Estimates from a network trained on simulations for real and hypothetical materials (not calculations):

With ML-DFT-r2SCAN, we obtain for Ga5YAs (No. 123) an ωp of 6.54 eV. With ML-DFT-r2SCAN, we obtain for Fe4Pd15Mg (No. 123) an ωp of 4.64 eV. Calculations on HfMnTe4 (No. 10) with ML-r2SCAN+rVV10 yield an ωp of 2.71 eV. Calculations on Ni3KS3 (No. 176) with ML-r2SCAN+rVV10, from the Fermi surface yield an average plasma frequency of 2.21 eV. Calculations on AuSr2As2 (No. 12) with ML-r2SCAN+rVV10 yield an ωp of 0.72 eV. Calculations on In2AlBa4 (No. 139) with ML-DFT-r2SCAN yield an ωp of 2.60 eV. With ML-DFT-r2SCAN, we obtain for Ca5Sc3In4Ag2Ge2 (P4/mmm) an ωp of 3.07 eV. With ML-DFT-r2SCAN, we obtain for Ca8Ir2In (Cm) an ωp of 2.06 eV. Calculations on Al2Pd9Pa (No. 1) with ML-DFT-r2SCAN yield an ωp of 2.91 eV. With ML-r2SCAN+rVV10, we obtain for RuCeAsN (No. 129) an ωp of 1.86 eV. Calculations on Sc2HgAs (Amm2) with ML-DFT-r2SCAN yield an ωp of 3.23 eV. With ML-r2SCAN+rVV10, we obtain for Ni10CuTlScS11 (No. 147) an ωp of 1.55 eV. Calculations on Mg3NiRu2Zn3 (P-62m) with ML-DFT-r2SCAN yield an ωp of 4.00 eV. With ML-DFT-r2SCAN, we obtain for Mn8Nb3Sc (No. 156) an ωp of 1.37 eV. With ML-r2SCAN, from the Fermi surface, we obtain for BaLaMn10 (Pmmm) an average plasma frequency of 2.02 eV. With ML-DFT-r2SCAN, we obtain for HfMn6P4 (P-6m2) an ωp of 1.71 eV.